Estimates for ideal, clean interfaces

According to estimated r2SCAN+rVV10, an I4/mmm In(001)/F-43m ZnTe(110) junction (remark: this method failed a lab check: work of separation) has a work per unit area to separate the interface into two free surfaces of 0.48 J/m2.
According to estimated r2SCAN+rVV10, R-3m Pt2Te3(0001) on R-3 BaSnF6(11-20) (remark: this method failed a lab check: work of separation) has a work per unit area to separate the interface into two free surfaces of 0.25 J/m2.